Machine-learning estimates, not calculations

| Formula | Method | Remark | Ideal work of separation [J m⁻²] |
|---|---|---|---|
| Ag(110) (Fm-3m) on KLaO2(10-14) (R-3m) | ML-r2SCAN+rVV10 | this method failed a lab check: work of separation | 0.62 |
| ZnWO4(010) (P2/c) on Li2PdO2(011) (Immm) | ML-r2SCAN+rVV10 | - | 0.88 |
| CuAl2(110) (I4/mcm) on FeAl3Si2(110) (Pbcn) | ML-r2SCAN+rVV10 | - | 2.52 |
| CsGeI3(11-20) (R3m) on PrOCl(001) (P4/nmm) | ML-r2SCAN+rVV10 | - | 0.19 |
| CoB(001) (Pnma) on NdMg2(111) (Fd-3m) | ML-r2SCAN+rVV10 | - | 3.52 |
| TiSb2(110) (I4/mcm) on SiO2(10-10) (P3_221) | ML-r2SCAN+rVV10 | this method failed a lab check: work of separation | 2.23 |
| TiN(100) (Fm-3m) on RuTe2(100) (Pa-3) | ML-r2SCAN+rVV10 | this method failed a lab check: work of separation | 0.81 |
| ZrSiSe(001) (P4/nmm) on ZnGa2O4(100) (Fd-3m) | ML-r2SCAN+rVV10 | this method failed a lab check: work of separation | 0.96 |
| Ni2In3(0001) (P-3m1) on SbI3(0001) (R-3) | ML-r2SCAN+rVV10 | this method failed a lab check: work of separation | 0.44 |
| Pm-3m TiRu(110) on I4/mmm Pt2Si(100) | ML-r2SCAN+rVV10 | - | 4.14 |
| V(110) (Im-3m) on Te(10-10) (P3_121) | ML-r2SCAN+rVV10 | this method failed a lab check: work of separation | 3.09 |
| ScB2(0001) (P6/mmm) on ZnTe(111)A (F-43m) | ML-r2SCAN+rVV10 | this method failed a lab check: work of separation | 1.83 |
| YGe(010) (Cmcm) on PrH2(110) (Fm-3m) | ML-r2SCAN+rVV10 | - | 1.49 |
| Ir2P(100) (Fm-3m) on LaTe(100) (Fm-3m) | ML-r2SCAN+rVV10 | - | 3 |
| BaSnO3(100) (Pm-3m) on PdSe2(001) (Pbca) | ML-r2SCAN+rVV10 | - | 0.68 |
| Fm-3m NbN(100) on I4/mmm ZrAl3(001) | ML-r2SCAN+rVV10 | - | 2.24 |
| P-3m1 Sb2Te(0001) on P63/mmc NiSb(10-11) | ML-r2SCAN+rVV10 | - | 1.14 |
| CdSe(100) (F-43m) on NaTmS2(10-14) (R-3m) | ML-r2SCAN+rVV10 | - | 0.48 |
| CrB(111) (Cmcm) on LaSn3(111) (Pm-3m) | ML-r2SCAN+rVV10 | - | 2.24 |
| Mo3Te4(10-11) (R-3) on Nb5B6(010) (Cmmm) | ML-r2SCAN+rVV10 | - | 2.55 |
| TiAl(110) (P4/mmm) on BaMgF4(010) (Cmc2_1) | ML-r2SCAN+rVV10 | this method failed a lab check: work of separation | 0.66 |
| Cd(10-10) (P6_3/mmc) on YGa2(10-11) (P6/mmm) | ML-r2SCAN+rVV10 | - | 1.77 |
| TiN(100) (Fm-3m) on VNi3(112) (I4/mmm) | ML-r2SCAN+rVV10 | - | 2.63 |
| Li(110) (Im-3m) on Ca4As2O(101) (I4/mmm) | ML-r2SCAN+rVV10 | this method failed a lab check: work of separation | 0.91 |